Approximate values from a learned model for known or invented materials (not calculations).

compound; symmetry; functional; electron-phonon resistivity at 300 K [μΩ cm]
PrRhTe3; I4mm; ML-r2SCAN meta-GGA; 70
InGeBi2; R-3m; ML-r2SCAN meta-GGA; 18
ThPd2Nb2; P1; ML-r2SCAN meta-GGA; 68
TaN; P63/mmc; ML-DFT (PBEsol); 15
IrPt7C6O2; Cmmm; ML-r2SCAN meta-GGA; 14
NbRuB2; P1; ML-r2SCAN meta-GGA; 80
CeCr2Ga12B8; C2/m; ML-DFT (PBEsol); 66
SbCuSi; P63/mmc; ML-r2SCAN meta-GGA; 18
HfZrZn44; Pmmm; ML-r2SCAN meta-GGA; 19
SrMn2PN2; P21; ML-r2SCAN meta-GGA; 116
La5Si2Te3; C2/m; ML-DFT (PBEsol); 37
CaIr2B2; Fddd; ML-DFT (PBEsol); 40
Y17Zr4Ga14Au3; P63mc; ML-r2SCAN meta-GGA; 181
YMg4Pd; Cm; ML-r2SCAN meta-GGA; 26
Y3Pd; C2/m; ML-r2SCAN meta-GGA; 136
La6Pt4Bi; Cmcm; ML-r2SCAN meta-GGA; 134
Zn9Ga3Ni4Rh3; Pm-3m; ML-DFT (PBEsol); 13
ZrTa2NbB4; Pmm2; ML-r2SCAN meta-GGA; 13
Ta4V6Fe2PN3; P2/m; ML-DFT (PBEsol); 69
PdRhTe3; P63mc; ML-r2SCAN meta-GGA; 55
La3Ti22In2N33; P-3m1; ML-r2SCAN meta-GGA; 101
Hf3HgB4Bi; P3m1; ML-r2SCAN meta-GGA; 19
Mg4ZrTa3N8; R-3m; ML-r2SCAN meta-GGA; 47
LiMo2N3; C2/c; ML-DFT (PBEsol); 58
Ti3CuZn2; P4/mmm; ML-r2SCAN meta-GGA; 35
ScPt2B2N; I4/mmm; ML-PBEsol + spin-orbit coupling; 41
Ba2Zn10Au3; Pmmn; ML-DFT (PBEsol); 46
TiMo7; P4/mmm; ML-r2SCAN meta-GGA; 6
Ti6VTe2; P-62m; ML-r2SCAN meta-GGA; 143
K16CuAgTe2; P-3m1; ML-r2SCAN meta-GGA; 13
Mn3Nb3Zn2Au2; P4/mbm; ML-r2SCAN meta-GGA; 71
PdGeSe; Cmc21; ML-r2SCAN meta-GGA; 53